Calculated results with some random noise added

wurtzite AlN [P63mc], Y on Al's site next to interstitial N / approximate hybrid DFT (HSE06) / (1+/0) CTL above the VBM: 2.32 eV
C [Fd-3m], S on C's site next to interstitial H / approximate hybrid DFT (HSE06) / (0/1−) CTL above the VBM: 5.41 eV
wurtzite GaN [P63mc], C on Ga's site next to S on N's site / approximate hybrid DFT (HSE06) / (2+/1+) CTL above the VBM: 2.48 eV